Estimated by a model fitted to DFT

- monoclinic HfO2 in P21/c, substitutional Ca on the Hf sublattice next to substitutional Li on the Hf sublattice: ML-estimated HSE06 binding energy (positive if they attract) (between neutral defects) 1.25 eV
- theta-Al2O3, In on the Al sublattice next to P at a site normally held by Al: surrogate HSE06 binding energy for E_F pinned at the valence band's top 0.03 eV
- 4H-SiC, complex of Sc replacing a Si atom and Zn at a Si site: surrogate HSE06 binding energy with pair and constituents neutral 0.36 eV